ML-r²SCAN+rVV10 predicts that a film of Sr2Ta2O7(010) (Cmcm) on AgCl(100) (Fm-3m) has an interface dipole of -0.47 eV.
ML-r²SCAN+rVV10 predicts that a film of PdTe(10-10) (P6_3/mmc) on BaSnO3(110) (Pm-3m) has an interface dipole of 0.01 eV.
ML-r²SCAN+rVV10 predicts that a film of Mg(0001) (P6_3/mmc) on SiC(110) (F-43m) has an interface dipole of -1.28 eV.
ML-r²SCAN+rVV10 predicts that a film of PrMg(100) (Pm-3m) on BN(110) (F-43m) has an interface dipole of -2.07 eV.
ML-r²SCAN+rVV10 predicts that a film of PrMg(100) (Pm-3m) on ZrS3(001) (P2_1/m) has an interface dipole of -2.11 eV.
ML-r²SCAN+rVV10 predicts that Pnma YCuS2(001) on Fd-3m La2Hf2O7(110), fit 2 has an interface dipole of 1.27 eV.
ML-r²SCAN+rVV10 predicts that a film of Sr3BiN(110) (Pm-3m) on Ba3MgNb2O9(11-20) (P-3m1) has an interface dipole of -1.17 eV.
ML-r²SCAN+rVV10 predicts that Fm-3m TiN(100) on F-43m ScPdSb(100) has an interface dipole of -0.99 eV.